ML estimates for real and hypothetical materials (not calculations):

When CsNbO3 in P21/c (temperature: 300) is calculated with ML-r2SCAN meta-GGA, the lattice contribution to the thermal conductivity at 300 K (directional average, single isotope per element, r2SCAN + BTE) is 0.92 W m⁻¹ K⁻¹. We ran ML-r2SCAN meta-GGA on ZrTiO3 in P-1 (at 300 K) and found that its lattice thermal conductivity κl in the absence of isotopic disorder is 11.0 W m⁻¹ K⁻¹. We ran ML-r2SCAN meta-GGA on hexagonal Nd2Si3O9 in P63/mcm (at 300 K) and found that its lattice thermal conductivity κl in the absence of isotopic disorder is 3.5 W m⁻¹ K⁻¹. When orthorhombic BeHfN2 in Cmc21 (temperature: 300) is calculated with ML-r2SCAN meta-GGA, the lattice contribution to the thermal conductivity at 300 K (directional average, single isotope per element, r2SCAN + BTE) is 14.0 W m⁻¹ K⁻¹. When monoclinic Cs2TiS3 in P2/m (at 300 K) is calculated with ML-r2SCAN meta-GGA, the lattice thermal conductivity κl in the absence of isotopic disorder is 0.57 W m⁻¹ K⁻¹. We ran ML-r2SCAN meta-GGA on orthorhombic In2GaBP4 in Pmn21 and found that its lattice contribution to the thermal conductivity at 300 K (directional average, single isotope per element, r2SCAN + BTE) is 27.1 W m⁻¹ K⁻¹. When orthorhombic ordered ZnTe0.8S0.2 in Imm2 is calculated with ML-r²SCAN+rVV10, the lattice contribution to the thermal conductivity at 300 K (directional average, single isotope per element, r2SCAN + BTE) is 9.7 W m⁻¹ K⁻¹. When orthorhombic calcium dialuminate (CaAl4O7) in Pnma (at 300 K) is calculated with ML-r2SCAN meta-GGA, the lattice thermal conductivity κl in the absence of isotopic disorder is 3.5 W m⁻¹ K⁻¹. We ran ML-r²SCAN+rVV10 on orthorhombic Ba3AlP3 in Pnma (temperature: 300) and found that its lattice contribution to the thermal conductivity at 300 K (directional average, single isotope per element, r2SCAN + BTE) is 1.61 W m⁻¹ K⁻¹. When triclinic CaBi2B4O10 in P-1 (at 300 K) is calculated with ML-r²SCAN+U, the lattice thermal conductivity κl in the absence of isotopic disorder is 2.01 W m⁻¹ K⁻¹. We ran ML-r²SCAN+U on TaCrFeWC2O12 in P42nm (at 300 K) and found that its lattice thermal conductivity κl in the absence of isotopic disorder is 4.1 W m⁻¹ K⁻¹. When orthorhombic LaLuSi2Ag2O8 in Pnma (at 300 K) is calculated with ML-r2SCAN meta-GGA, the lattice thermal conductivity κl in the absence of isotopic disorder is 1.40 W m⁻¹ K⁻¹. We ran ML-r²SCAN+rVV10 on orthorhombic Li3SrGaSe4 in Pca21 and found that its lattice contribution to the thermal conductivity at 300 K (directional average, single isotope per element, r2SCAN + BTE) is 1.59 W m⁻¹ K⁻¹. When monoclinic Al3PS3 in Cm is calculated with ML-r²SCAN+rVV10, the lattice contribution to the thermal conductivity at 300 K (directional average, single isotope per element, r2SCAN + BTE) is 20.3 W m⁻¹ K⁻¹. When tetragonal Ag2BeGeO4 in I-4 is calculated with ML-r2SCAN meta-GGA, the lattice contribution to the thermal conductivity at 300 K (directional average, single isotope per element, r2SCAN + BTE) is 1.63 W m⁻¹ K⁻¹. When tetragonal Nd10S19 in P42/n (temperature: 300) is calculated with ML-r²SCAN+rVV10, the lattice contribution to the thermal conductivity at 300 K (directional average, single isotope per element, r2SCAN + BTE) is 2.82 W m⁻¹ K⁻¹. When monoclinic Zr3O7 in C2/m (at 300 K) is calculated with ML-r²SCAN+rVV10, the lattice thermal conductivity κl in the absence of isotopic disorder is 7.7 W m⁻¹ K⁻¹. We ran ML-r2SCAN meta-GGA on hexagonal RbNbO2 in P-6m2 (temperature: 300) and found that its lattice contribution to the thermal conductivity at 300 K (directional average, single isotope per element, r2SCAN + BTE) is 28.6 W m⁻¹ K⁻¹. When K2InIrF10 in Aem2 (at 300 K) is calculated with ML-r2SCAN meta-GGA, the lattice thermal conductivity κl in the absence of isotopic disorder is 0.65 W m⁻¹ K⁻¹. We ran ML-r²SCAN+U on tetragonal VNiAsO6 in P42/mnm (at 300 K) and found that its lattice thermal conductivity κl in the absence of isotopic disorder is 12.0 W m⁻¹ K⁻¹. We ran ML-r2SCAN meta-GGA on monoclinic Ba2Ca2Tm2O7 in Pc and found that its lattice contribution to the thermal conductivity at 300 K (directional average, single isotope per element, r2SCAN + BTE) is 2.19 W m⁻¹ K⁻¹. When C19H12ClN3O in P-1 (at 300 K) is calculated with ML-r²SCAN+rVV10, the lattice thermal conductivity κl in the absence of isotopic disorder is 1.74 W m⁻¹ K⁻¹. We ran ML-r2SCAN meta-GGA on triclinic K2Li2HfO4 in P-1 (at 300 K) and found that its lattice thermal conductivity κl in the absence of isotopic disorder is 1.49 W m⁻¹ K⁻¹. When hexagonal CaAlSi4N7 in P63mc is calculated with ML-r2SCAN meta-GGA, the lattice contribution to the thermal conductivity at 300 K (directional average, single isotope per element, r2SCAN + BTE) is 15.8 W m⁻¹ K⁻¹. We ran ML-r²SCAN+rVV10 on cubic magnesium selenide (MgSe) in F-43m and found that its lattice contribution to the thermal conductivity at 300 K (directional average, single isotope per element, r2SCAN + BTE) is 29.3 W m⁻¹ K⁻¹. When orthorhombic Cd2HgGeS4 in Pmn21 (at 300 K) is calculated with ML-r2SCAN meta-GGA, the lattice thermal conductivity κl in the absence of isotopic disorder is 0.93 W m⁻¹ K⁻¹. We ran ML-r²SCAN+rVV10 on orthorhombic Sr2OBr2 in Ibam (at 300 K) and found that its lattice thermal conductivity κl in the absence of isotopic disorder is 1.23 W m⁻¹ K⁻¹. We ran ML-r2SCAN meta-GGA on monoclinic BaTaO2(PO4) in P21/c (at 300 K) and found that its lattice thermal conductivity κl in the absence of isotopic disorder is 1.44 W m⁻¹ K⁻¹. When orthorhombic Ho3BO6 in Cmc21 (at 300 K) is calculated with ML-r2SCAN meta-GGA, the lattice thermal conductivity κl in the absence of isotopic disorder is 5.2 W m⁻¹ K⁻¹. When triclinic Zn(BrF6)2 in P-1 (at 300 K) is calculated with ML-r²SCAN+rVV10, the lattice thermal conductivity κl in the absence of isotopic disorder is 1.02 W m⁻¹ K⁻¹. We ran ML-r2SCAN meta-GGA on tetragonal La2Be2GeO7 in P-421m (at 300 K) and found that its lattice thermal conductivity κl in the absence of isotopic disorder is 7.1 W m⁻¹ K⁻¹. When tetragonal ordered Hg0.5Zn0.5Te in I-42d (temperature: 300) is calculated with ML-r2SCAN meta-GGA, the lattice contribution to the thermal conductivity at 300 K (directional average, single isotope per element, r2SCAN + BTE) is 1.15 W m⁻¹ K⁻¹.